orthorhombic Pd5Sr6 (space group Immm, orthorhombic)
functional: ML-r²SCAN
E_f: -0.5 eV atom⁻¹

rhombohedral ZrCaO3 (space group R-3c, rhombohedral)
functional: ML-B3LYP
E_f: -3.5 eV atom⁻¹

ZrTi3Zn (space group C2/m)
functional: ML-r²SCAN
E_f: -0.1 eV atom⁻¹

CaLa2Al2Cu2B2O11 (space group P-1)
functional: ML-r2SCAN+U
E_f: -2.9 eV atom⁻¹

orthorhombic NiLa3Si2 (space group Pnma, orthorhombic)
functional: ML-r²SCAN
E_f: -0.7 eV atom⁻¹

tetragonal BiAg2TlTe (space group P4/nmm, tetragonal)
functional: ML-r2SCAN+rVV10
E_f: -0.1 eV atom⁻¹

tetragonal PdHf2As3 (space group P4mm, tetragonal)
functional: ML-r²SCAN
E_f: -0.8 eV atom⁻¹

monoclinic Y6Sc6Te5As5RuSe (space group C2/m, monoclinic)
functional: ML-HSE
E_f: -1.6 eV atom⁻¹

monoclinic Sn4Au4La (space group C2/m, monoclinic)
functional: ML-r²SCAN
E_f: -0.4 eV atom⁻¹

orthorhombic Ga4AgPdY2 (space group Amm2, orthorhombic)
functional: ML-r²SCAN
E_f: -0.7 eV atom⁻¹

monoclinic MoVNiSi6 (space group P2, monoclinic)
functional: ML-r²SCAN
E_f: -0.3 eV atom⁻¹

monoclinic Zr15Lu16AsO55N (space group Pm, monoclinic)
functional: ML-r²SCAN
E_f: -3.6 eV atom⁻¹